crystal; space group; case; theory; remark; result
monolayer WSe2 on Cu(111); -; -; ML-r2SCAN+rVV10 with HSE06 band edges; this method failed a lab check; electron barrier 0.65 eV
Ga₄GeSb₂Te; I-42m, No. 121; -; ML-r2SCAN; -; static dielectric constant 16.9
ordered ZnGa₁.₅Al₀.₅O₄; R-3m, No. 166; Cl interstitial (Clᵢ); an ML model of the study of a defect (r2SCAN, against HSE06's band edges); further charges may be stable; defect's formation energy in mid-gap, under the growth that favours it 6.44 eV
SrLaMg7Zn2Cd; P4/mmm; -; ML-PBEsol; -; resistivity at 300 K 22.1 μΩ cm
Fm-3m CaO(100) on C2/c YNbO4(010); -; -; ML-r2SCAN+rVV10 with HSE06 band edges; -; valence offset (film less substrate) 1.56 eV
(110)-oriented NbY₅ surface; P4/mmm, No. 123; -; ML-RPBE; -; adsorption energy of CO by RPBE -3.03 eV
Mg7B10O2; R-3m; -; ML-r2SCAN; -; formation energy -0.77 eV/atom
(101)-oriented Ni₃Ga₂O₆ surface; I4/mmm, No. 139; -; an ML model of the study of adsorption in HSE06+D4 (starting from r2SCAN's structures); -; adsorption energy of F by HSE06+D4 0.47 eV
ordered Mg₀.₈₇₅Hg₀.₀₆₂₅Cd₀.₀₆₂₅O; P4/mmm, No. 123; Y on the Mg site (YMg); an ML model of the study of a defect (r2SCAN, against HSE06's band edges); further charges may be stable; defect's formation energy in mid-gap, under the growth that favours it 1.76 eV
CsK₂TbV₂O₈; P-3m1, No. 164; -; ML-r2SCAN+rVV10; -; bulk modulus 57 GPa
junction between In₀.₃₁₂₅Ga₀.₆₈₇₅As₀.₃₁₂₅Sb₀.₆₈₇₅ and GaAsP (P fraction 0.8125), pseudomorphic on In₀.₄₃₇₅Ga₀.₅₆₂₅P(001); -; -; ML-HSE06 + SOC; this method failed a lab check; electron barrier from the first layer into the second 0.24 eV
Ba2LuBiO6; R-3; -; ML-r2SCAN; -; static dielectric constant 23.6
(102)-oriented LiMnP surface; P4/nmm, No. 129; from the bulk band edges; ML-HSE06; -; ionization potential 4.29 eV
SrGe4O9; P321; -; ML-r2SCAN; without LO-TO splitting; highest zone-center phonon 912 cm-1
NaLa₅Se₈; I-4, No. 82; neutral Se monovacancy (VSe), Se-rich conditions; ML-r2SCAN+rVV10; -; formation energy 4.31 eV
ZnO; P6₃mc, No. 186; Fe on the Zn site (FeZn); ML-r2SCAN with HSE06 band edges; further charges may be stable; transition level above valence band (+1/0) 2.20 eV
junction between In₀.₉₃₇₅Al₀.₀₆₂₅As₀.₁₈₇₅P₀.₈₁₂₅ and InAlP (In fraction 0.625), pseudomorphic on AlAs₀.₉₃₇₅P₀.₀₆₂₅(001); -; -; ML-HSE06 + SOC; this method failed a lab check; hole barrier from the first layer into the second 0.41 eV
TaSi₂ (0001) (C40 structure) with a Cu₃Au (111) overlayer; -; -; ML-r2SCAN+rVV10; this method failed a lab check; work of separation 3.29 J/m²
LiRh(CO3)2; R-3; at 300 K; ML-r2SCAN; -; isotopically pure lattice thermal conductivity 9.1 W/(m K)
RuS₂ (100)/Cu (100) stack, coincidence cell 3; -; -; ML-r2SCAN+rVV10; this method failed a lab check; work of separation 2.08 J/m²
Mg₂Pt₃Nb; P6₃/mmc, No. 194; -; ML-r2SCAN; -; plasma frequency 3.90 eV
amorphous Nb–Sn–As alloy (54 at.% Nb, 43 at.% Sn and 3 at.% As); -; -; ML-r2SCAN; a learned potential made the glass; static dielectric constant 19.7
Pr₄Al₂O₉; P2₁/c; Al-on-Pr antisite defect; ML-HSE06; "further charges may be stable; 4f levels left out"; transition level above valence band (0/-1) 5.23 eV
Bi2InO2S2Cl; I4mm; -; ML-r2SCAN+rVV10; -; predicted band gap 1.20 eV
KNa₂P₃O₉; P-1, No. 2; Na on the K site (NaK), growth conditions giving the lowest defect formation energy; ML-r2SCAN with HSE06 band edges; further charges may be stable; formation energy with Fermi level in mid gap 0.09 eV
CsF; P63/mmc; -; ML-r2SCAN; -; electronic permittivity 2.36
junction between K₀.₅Na₀.₅TaO₃ and LaGa₀.₇₅Sc₀.₂₅O₃, pseudomorphic on LaGa₀.₇₅Sc₀.₂₅O₃(001); -; -; an ML model of a dielectric-dependent hybrid + SOC; this method failed a lab check; hole barrier from the first layer into the second -0.13 eV
Zn₃P₂ (101)/BaWO₄ (101) heterojunction; -; -; ML-r2SCAN+rVV10 with HSE06 band edges; -; valence offset (film less substrate) 4.23 eV
indium in tantalum at 550 K; -; -; ML-r2SCAN; -; free energy of segregation to grain boundaries -0.36 eV
OsP₂ (010)/SrBiO₃ (010) stack; -; -; ML-r2SCAN+rVV10; this method failed a lab check; work of separation 2.29 J/m²
Na₅Dy₄Si₄O₁₆F; I-4, No. 82; O on the F site (OF); ML-r2SCAN with HSE06 band edges; "further charges may be stable; 4f levels left out"; transition level above valence band (0/-1) 2.04 eV
Si₃O₅; P1, No. 1; -; ML-r2SCAN+U; -; hole mass 2.28 m_e